Estimates, from a fitted model

For each compound: ML-estimated refraction index; ML-estimated fundamental gap [electronvolts]
Ag1 Ge2 K1 N2: 2.5 1.85
Cs2 H6 La1 Li1 N4: 1.8 3.08
Nb0.42InP0.58O4 (space group I41/amd): 1.9 4.14
Ga4 Ni6 O24 Os3 Te3: 2.2 2.37
RbMnCl3 (rubidium manganese trichloride): 1.7 5.38
Ba0.01Ge0.99Se: 4.0 1.18
Cu2As1.6V0.4O7: 1.9 2.59
Cs1 Cu1 I3: 1.6 1.45